A fitted model's guesses for possibly hypothetical materials (not calculations).

With ML-DFT (r2SCAN), we obtain for RbCuPa3I9 (space group P-1) a formation energy from the elements of -1.1 eV per atom.
Calculations on BaY2O4 (space group Pnma) with ML-DFT (r2SCAN) (remark: without LO-TO splitting) yield a maximum zone-center phonon frequency (no LO-TO splitting) of 579 cm^-1.
With ML-DFT (r2SCAN), we obtain for Mn dissolved in Rh at 400 K an intergranular segregation free energy of -0.1 eV.
With ML-DFT (r2SCAN), we obtain for a-SiO2/a-HfO2 (oxide layer: 75% Dy + 25% Cs) (remark: a learned potential made the glass; this method failed a lab check; the HfO2 is largely crystalline) a Vth change of -0.74 V.